A fitted model's guesses for possibly hypothetical materials

With ML-DFT (r2SCAN), we obtain for HfSe2S3O3 (P2_1/c) a shear modulus of 14.2 GPa.

Calculations on NaAuGe2Cl6 (Pa-3) with ML-DFT (r2SCAN) yield a shear modulus of 4.68 GPa.

Calculations on amorphous Si–S (29 at.% Si and 71 at.% S) with an ML model of a learned potential yield a ρ of 1.79 g/cm³.

Calculations on NdB3O6 (Pbcn) with ML-DFT (r2SCAN) (remark: without LO-TO splitting) yield a highest phonon wavenumber at q = 0 (without LO–TO splitting) of 1527 cm⁻¹.

Calculations on ZnSnP2(110) with a TaC(100) overlayer with ML-r²SCAN+rVV10 (remark: this method failed a lab check) yield a work of separation of 1.17 J/m2.

With ML-r²SCANh, we obtain for LuTaO4 (I4_1/a) (remark: without LO-TO splitting) a highest phonon wavenumber at q = 0 (without LO–TO splitting) of 824 cm⁻¹.

With ML-r²SCAN+rVV10 with HSE06 band edges, we obtain for Fdd2 Ba3P4(010) on Fm-3m LiH(100) a valence band offset Ev(Ba3P4) − Ev(LiH) of 1.37 eV.

With ML-DFT (r2SCAN), we obtain for Hg4EuPd3O12 (C2/m) a predicted band gap of 0.00 eV.

With ML-r²SCAN with HSE06 band edges, we obtain for InP(001) with an YIr overlayer (remark: this method failed a lab check) a ΦBn of 0.08 eV.

With ML-HSEsol, we obtain for Sr2BaO2I2 (C2/m) (remark: without LO-TO splitting) a highest phonon wavenumber at q = 0 (without LO–TO splitting) of 466 cm⁻¹.

With ML-DD-RSH-CAM, we obtain for a Sn(Si) center in Ga4SiO8 (C2/m) (remark: further charges may be stable) an ε(1+/0) − Ev of 1.67 eV.

Calculations on TiN3 (P4/mmm) with ML-DFT (r2SCAN) yield a resistivity ρ at 300 K of 35.8 μΩ-cm.